Estimated by a model fitted to DFT

{"formula": "Bi2Te2S (0001) with a BaSnF6 (11-20) overlayer", "xc": "estimated r²SCAN+rVV10", "work of separation [J/m²]": 0.2}
{"formula": "MoP2 (010) with a CaAg (111) overlayer", "xc": "estimated r²SCAN+rVV10", "work of separation [J/m²]": 1.8}
{"formula": "ThO2 (111) with a trigonal La2O3 (01-11) overlayer", "xc": "estimated r²SCAN+rVV10", "work of separation [J/m²]": 1.5}
{"formula": "MnPt (101) with a TiSi2 (010) (Fddd) overlayer", "xc": "estimated r²SCAN+rVV10", "work of separation [J/m²]": 3.1}
{"formula": "YNi2 (110) with a Fe (110) overlayer", "xc": "estimated r²SCAN+rVV10", "work of separation [J/m²]": 4}
{"formula": "Rh2P (110) with a CoSi2 (110) overlayer", "xc": "estimated r²SCAN+rVV10", "work of separation [J/m²]": 3.8}
{"formula": "Pnma NdBO3(011) on Fdd2 PdF4(010)", "xc": "estimated r²SCAN+rVV10", "work of separation [J/m²]": 2.1}
{"formula": "HoHg (100) with a Sc2C (01-11) overlayer", "xc": "estimated r²SCAN+rVV10", "work of separation [J/m²]": 2.2}
{"formula": "NiF2 (100) with a Si2CN4 (100) overlayer", "xc": "estimated r²SCAN+rVV10", "work of separation [J/m²]": 1.3}
{"formula": "Ta3Al2C (100) with a Nb (110) overlayer", "xc": "estimated r²SCAN+rVV10", "work of separation [J/m²]": 4.4}
{"formula": "BaCu2S2 (100) with a Ta4AlC3 (0001) overlayer", "xc": "estimated r²SCAN+rVV10", "remark": "this method failed a lab check: work of separation", "work of separation [J/m²]": 3.2}
{"formula": "CuAu (101)/Sb2O3 (100) interface", "xc": "estimated r²SCAN+rVV10", "remark": "this method failed a lab check: a work of adhesion's change between two substrates", "work of separation [J/m²]": 0.5}
{"formula": "La2O2S (01-11) with a PtO2 (010) overlayer", "xc": "estimated r²SCAN+rVV10", "work of separation [J/m²]": 0.9}
{"formula": "MgPdF6 (01-12) with a TcP3 (100) overlayer", "xc": "estimated r²SCAN+rVV10", "work of separation [J/m²]": 1.2}
{"formula": "Bi2Se3 (0001) with a V2B3 (111) overlayer", "xc": "estimated r²SCAN+rVV10", "remark": "this method failed a lab check: work of separation", "work of separation [J/m²]": 0.7}
{"formula": "Fm-3m Ag(111) on P21/m TaS3(10-1)", "xc": "estimated r²SCAN+rVV10", "work of separation [J/m²]": 0.7}